Predictions of a model fitted to DFT for materials that may not exist.

Calculations on Mn4MgO8 (R-3m) with ML-DFT-HSE06 yield a predicted VBM–CBM gap of 1.62 eV. With ML-DFT-HSE06, we obtain for BaCs6Br8 (R-3) a predicted VBM–CBM gap of 5.51 eV. With ML-DFT-HSE06, we obtain for Ga2CuPN4 (Pmn2_1) a predicted VBM–CBM gap of 2.95 eV. With ML-DFT-HSE06, we obtain for GaPtBa2O2 (P4/nmm) a predicted VBM–CBM gap of 0.00 eV.